ML-r2SCAN+rVV10 predicts that body-centered tetragonal In(110) grown on monoclinic Ni3Sn4(20-1), fit 2 (remark: this method failed a lab check) has an interfacial work of separation of 1.7 J m⁻². ML-r2SCAN+rVV10 gives monoclinic Nb2O5(100) grown on orthorhombic ScSi(010) (remark: this method failed a lab check) an interfacial work of separation of 2.1 J m⁻². ML-r2SCAN+rVV10 gives Fddd BaAu2P4(001) on Fm-3m AgCl(100) (remark: this method failed a lab check) an interfacial work of separation of 0.7 J m⁻². ML-r2SCAN+rVV10 gives tetragonal Ta2B(001) grown on orthorhombic Bi2TeO5(100) (remark: this method failed a lab check) an interfacial work of separation of 3.9 J m⁻². ML-r2SCAN+rVV10 predicts that tetragonal CsAgO(110) grown on tetragonal CuInS2(101) (remark: this method failed a lab check) has an interfacial work of separation of 0.6 J m⁻². ML-r2SCAN+rVV10 predicts that P21/c XeF4(100) on Cmc21 Bi2GeO5(100) (remark: this method failed a lab check) has an interfacial work of separation of 0.8 J m⁻². ML-r2SCAN+rVV10 predicts that hexagonal Ru7B3(10-10) grown on monoclinic Al2Ge2O7(100) (remark: this method failed a lab check) has an interfacial work of separation of 1.7 J m⁻². ML-r2SCAN+rVV10 gives monoclinic HfSe3(001) grown on cubic BaSnO3(100) (remark: this method failed a lab check) an interfacial work of separation of 0.5 J m⁻². ML-r2SCAN+rVV10 gives tetragonal Ca4As2O(101) grown on orthorhombic Ca2Si(011), fit 2 (remark: this method failed a lab check) an interfacial work of separation of 1.4 J m⁻². ML-r2SCAN+rVV10 predicts that α-Ta(110) grown on rhombohedral CuGaO2(01-12) (remark: this method failed a lab check) has an interfacial work of separation of 2.7 J m⁻². ML-r2SCAN+rVV10 gives hcp Er(10-11) grown on hexagonal WS2(0001) (remark: this method failed a lab check) an interfacial work of separation of 1.5 J m⁻². ML-r2SCAN+rVV10 predicts that orthorhombic Na2PtO2(011) grown on rhombohedral YOF(0001) (remark: this method failed a lab check) has an interfacial work of separation of 0.5 J m⁻². ML-r2SCAN+rVV10 gives monoclinic TaSb2(10-1) grown on chalcopyrite CaGeN2(001) (remark: this method failed a lab check) an interfacial work of separation of 1.4 J m⁻². ML-r2SCAN+rVV10 gives tetragonal NiF2(101) grown on cubic ZnS(110) (remark: this method failed a lab check) an interfacial work of separation of 0.6 J m⁻². ML-r2SCAN+rVV10 gives cubic RbMnF3(100) grown on rhombohedral RbLaO2(10-14), fit 3 (remark: this method failed a lab check) an interfacial work of separation of 1.5 J m⁻². ML-r2SCAN+rVV10 predicts that monoclinic NbTe2(20-1) grown on trigonal CaMg2As2(10-11) (remark: this method failed a lab check) has an interfacial work of separation of 0.5 J m⁻². ML-r2SCAN+rVV10 predicts that hcp Er(0001) grown on zircon-type HfSiO4(100), fit 4 (remark: this method failed a lab check) has an interfacial work of separation of 1.9 J m⁻². ML-r2SCAN+rVV10 gives Pm-3m KMgF3(100) on Fd-3m Si(100), fit 2 (remark: this method failed a lab check) an interfacial work of separation of 0.5 J m⁻². ML-r2SCAN+rVV10 predicts that I-4 ZnIn2Te4(001) on I-4 Cu2ZnSnS4(100) (remark: this method failed a lab check) has an interfacial work of separation of 0.7 J m⁻². ML-r2SCAN+rVV10 gives Pnma SrV2O6(001) on F-43m GaAs(111)A, fit 3 (remark: this method failed a lab check) an interfacial work of separation of 0.7 J m⁻². ML-r2SCAN+rVV10 gives P21/m HfSe3(001) on R-3m CaGa2As2(11-20) (remark: this method failed a lab check) an interfacial work of separation of 0.6 J m⁻². ML-r2SCAN+rVV10 predicts that monoclinic Ni3Sn4(001) grown on cubic GaSb(111)A (remark: this method failed a lab check) has an interfacial work of separation of 1.3 J m⁻². ML-r2SCAN+rVV10 predicts that fluorite-type DyH2(111) grown on monoclinic La2Si2O7(011) (remark: this method failed a lab check) has an interfacial work of separation of 0.7 J m⁻². ML-r2SCAN+rVV10 gives orthorhombic RuAs2(101) grown on orthorhombic SiSe2(110) (remark: this method failed a lab check) an interfacial work of separation of 0.4 J m⁻². ML-r2SCAN+rVV10 predicts that Cm AlGa3N4(010) [wurtzite (11-20)] on P-3m1 MgO2H2(0001) (remark: this method failed a lab check) has an interfacial work of separation of 0.8 J m⁻². ML-r2SCAN+rVV10 predicts that P63mc GaN(10-10) on P-4m2 Si3Ge(210) [diamond structure (310)] (remark: this method failed a lab check) has an interfacial work of separation of 2.3 J m⁻². ML-r2SCAN+rVV10 predicts that cubic K2PdCl6(111) grown on orthorhombic CsPbBr3(010) (remark: this method failed a lab check) has an interfacial work of separation of 0.3 J m⁻². ML-r2SCAN+rVV10 gives marcasite-type CuSe2(010) grown on cubic ZnSe(111)A (remark: this method failed a lab check) an interfacial work of separation of 0.5 J m⁻². ML-r2SCAN+rVV10 predicts that rhombohedral BaGeF6(11-20) grown on cubic GaSb(111)B, fit 2 (remark: this method failed a lab check) has an interfacial work of separation of 0.2 J m⁻². ML-r2SCAN+rVV10 gives cubic CdS(110) grown on orthorhombic NiSi(001) (remark: this method failed a lab check) an interfacial work of separation of 1.3 J m⁻². ML-r2SCAN+rVV10 predicts that fcc Pt(111) grown on SiO2(100) [P4_12_12] (remark: this method failed a lab check) has an interfacial work of separation of 2.2 J m⁻². ML-r2SCAN+rVV10 predicts that cubic BaF2(111) grown on monoclinic Bi2In4S9(100) (remark: this method failed a lab check) has an interfacial work of separation of 0.3 J m⁻².